Predictions of a model fitted to DFT for real and hypothetical materials:

film of Ga on 4H-SiC(0001) by ML-r2SCAN with HSE06 band edges (remark: this method failed a lab check) -> electron barrier height 1.35 eV
graphite contact to 1L-WSSe (S side down) by ML-r2SCAN+rVV10 with HSE06 band edges (remark: this method failed a lab check) -> electron barrier height 0.49 eV
Nb₂₃P₆ (#225), V_Nb (q = 0), Nb-rich by ML-DFT (r2SCAN) -> defect formation energy 1.02 eV
KLaTe₂ (#166), Tl_Te by an ML model of the study of a defect (r2SCAN+rVV10, against HSE06's band edges) (remark: further charges may be stable) -> defect formation energy at mid-gap under the most favorable growth conditions 1.75 eV
Hg3CoSe4 (I-42m) by ML-hybrid DFT (HSE06) -> estimated bandgap 0.50 eV
Sr₂CrMoO₈ (#2) by ML-DFT (r2SCAN) -> electron band mass 12.4 mₑ
BaCa2Mn3S6 (P-1) by ML-r2SCAN+rVV10 -> estimated bandgap 2.02 eV
Cu₇Si₂BS₄ (#4) by ML-DFT (r2SCAN) -> estimated bandgap 0.36 eV
Mg₂Zr₃Sc₃N₈ (#111) by ML-DFT (r2SCAN) -> formation energy from the elements -1.87 eV atom⁻¹
Rb₃Tl₃MnBr₈ (#166) by ML-hybrid DFT (HSE06) -> estimated bandgap 4.07 eV
Mo, dilute Ga solute by ML-DFT (r2SCAN) -> solution energy relative to the elemental solute -0.22 eV
Rb₄NaTl₃Br₈ (#166) by ML-r2SCAN+rVV10 -> electron band mass 0.53 mₑ
amorphous Si59La29B12 oxide by ML-r2SCAN+rVV10 (remark: a learned potential made the glass) -> mass density 3.67 g/cc
Ba₉Fe₇BiW₃O₃₀ (#186), at 300 K by ML-r2SCAN+U -> κ_lat without phonon-isotope scattering 1.56 W/mK
TiTa₂SbTe₆(113) (#42) by ML-r2SCAN+rVV10 -> WF 4.64 eV
Hf₃Pd/amorphous Al₂O₃ interface by ML-DFT (r2SCAN) (remark: a learned potential made the glass; this method failed a lab check) -> Φ_m,eff 3.72 eV
GaN (#216), Mo_Ga, in the growth that favours it most by ML-r2SCAN with HSE06 band edges (remark: further charges may be stable) -> ΔH_f (E_F = E_VBM + E_g/2) 1.70 eV
amorphous HfO₂–Nb₂O₅–SiO₂ (76.2 mol% HfO₂, 10.5 mol% Nb₂O₅, 13.3 mol% SiO₂) by ML-r2SCAN with HSE06's shift (remark: a learned potential made the glass; this method failed a lab check) -> estimated Tauc optical gap 4.45 eV
film of VGe₂ on AlAs(001) by ML-r2SCAN with HSE06 band edges (remark: this method failed a lab check) -> electron barrier height 0.91 eV
CuBa₅S₈ (#216) by ML-DFT (r2SCAN) (remark: without LO-TO splitting) -> highest optical phonon frequency at Γ 372 1/cm
SrB₁₆N₁₆ (#14), V_N (q = 0), N-rich by ML-DFT (r2SCAN) -> defect formation energy 6.38 eV
Ag₂GaBi (#166) by ML-DFT (r2SCAN) -> formation energy from the elements 0.13 eV atom⁻¹
amorphous S₆₄Ga₁₈Sb₁₀Ge₈ by an ML model of a learned potential -> mass density 3.28 g/cc
Ga₀.₆₈₇₅In₀.₃₁₂₅As/GaAs heterojunction on GaAs₀.₅Sb₀.₅(001) by ML-HSE06 + spin-orbit coupling (remark: this method failed a lab check) -> conduction-band offset (second layer minus the first layer) 0.20 eV
α-BaCu₂Se₂(101) on cubic PbTiO₃(110) by ML-r2SCAN+rVV10 (remark: this method failed a lab check) -> W_sep 0.93 J m-2
CaZr/amorphous ZrO₂ interface, with 4.5 interfacial O atoms per nm² by ML-DFT (r2SCAN) (remark: a learned potential made the glass; this method failed a lab check) -> Φ_m,eff 3.52 eV
Th18H18Br8NiO2 (P-1) by ML-r2SCAN+rVV10 -> bulk modulus 61 GPa
ordered Hg₁.₅Cd₁.₅MnS₄ (#160), temperature: 300 by ML-r2SCAN+rVV10 -> lattice contribution to the thermal conductivity at 300 K (directional average, single isotope per element, r2SCAN + BTE) 1.02 W/mK
WSi₂(110) contact to 1L-GeS by ML-r2SCAN+rVV10 with HSE06 band edges (remark: this method failed a lab check) -> electron barrier height 0.89 eV
MnCoGe (P-62m) by ML-DFT-PBEsol -> electrical resistivity at 300 K 40.5 μΩ·cm
Y4RuSn3 (P4/mmm) by ML-DFT (r2SCAN) -> plasma energy 3.65 eV
Mg3FeS4 (Pm-3m) by ML-r2SCAN+U, with HSE06's ε∞ -> static relative permittivity 17.2